Estimated by a model fitted to DFT

At the ML-estimated r2SCAN+rVV10 level, Pm-3m ZrRh3(100) on Pm-3m BaSnO3(100) (remark: this method failed a lab check: work of separation) shows an interfacial work of separation of 2.64 J/m². At the ML-estimated r2SCAN+rVV10 level, TlF(100) grown on KAuO2(011) shows an interfacial work of separation of 0.33 J/m². At the ML-estimated r2SCAN+rVV10 level, Mo3Ge(111) grown on Mg(10-10) shows an interfacial work of separation of 2.57 J/m². At the ML-estimated r2SCAN+rVV10 level, TmIn3(111) grown on cubic GaN(111)A (remark: this method failed a lab check: work of separation) shows an interfacial work of separation of 3.07 J/m². According to ML-estimated r2SCAN+rVV10, Zn(0001) grown on HoHg(111) has an interfacial work of separation of 2.05 J/m². According to ML-estimated r2SCAN+rVV10, Ta2C(0001) grown on NbSe2(0001) has an interfacial work of separation of 2.69 J/m². According to ML-estimated r2SCAN+rVV10, TbHg(110) grown on Ta2N(0001) has an interfacial work of separation of 3.44 J/m². According to ML-estimated r2SCAN+rVV10, Pd7Se4(100) grown on Fe(100) has an interfacial work of separation of 2.73 J/m². At the ML-estimated r2SCAN+rVV10 level, InTaO4(110) grown on RbSmSe2(10-14) shows an interfacial work of separation of 0.86 J/m². At the ML-estimated r2SCAN+rVV10 level, Mg(0001) grown on ScRh3(110) shows an interfacial work of separation of 3.29 J/m². According to ML-estimated r2SCAN+rVV10, Ti2O3(01-12) grown on monoclinic MoO2(100) has an interfacial work of separation of 3.48 J/m². At the ML-estimated r2SCAN+rVV10 level, BaTe2(101) grown on TbN(100) shows an interfacial work of separation of 0.72 J/m². At the ML-estimated r2SCAN+rVV10 level, Pt(111) grown on Cs2GeF6(111) (remark: this method failed a lab check: work of separation) shows an interfacial work of separation of 0.33 J/m². According to ML-estimated r2SCAN+rVV10, the W5Si3-type W5Si3(101)/CuPd(110) interface (remark: this method has passed no lab check, and failed one on pairs that react) has an interfacial work of separation of 3.89 J/m². At the ML-estimated r2SCAN+rVV10 level, F-43m ZnTe(111)A on F-43m InP(111)A shows an interfacial work of separation of 1.08 J/m². According to ML-estimated r2SCAN+rVV10, I-42m Cu2CdGeSe4(001) on I4/mmm XeF2(101) has an interfacial work of separation of 0.2 J/m². At the ML-estimated r2SCAN+rVV10 level, MnAs(10-10) grown on Ni2Si(101) shows an interfacial work of separation of 2.41 J/m². At the ML-estimated r2SCAN+rVV10 level, the C49-type HfSi2(111)/Cd(0001) interface (remark: this method has passed no lab check, and failed one on pairs that react) shows an interfacial work of separation of 1.31 J/m². At the ML-estimated r2SCAN+rVV10 level, Ta4N5(001) grown on Mo(100) shows an interfacial work of separation of 4.33 J/m². According to ML-estimated r2SCAN+rVV10, Fm-3m Ni(111) on R-3m RbLaS2(10-14) (remark: this method failed a lab check: work of separation) has an interfacial work of separation of 1.27 J/m². At the ML-estimated r2SCAN+rVV10 level, Ti5Se4(100) grown on LaYO3(100) (remark: this method failed a lab check: work of separation) shows an interfacial work of separation of 0.84 J/m². According to ML-estimated r2SCAN+rVV10, the FeB-type TiB(101)/Au(001) interface (remark: this method has passed no lab check, and failed one on pairs that react) has an interfacial work of separation of 3.12 J/m². According to ML-estimated r2SCAN+rVV10, Bi4Se3(0001) grown on Rb2HgO2(101) (remark: this method failed a lab check: work of separation) has an interfacial work of separation of 0.22 J/m². According to ML-estimated r2SCAN+rVV10, IrGe(001) grown on K2PtS2(001) (remark: this method failed a lab check: work of separation) has an interfacial work of separation of 0.51 J/m².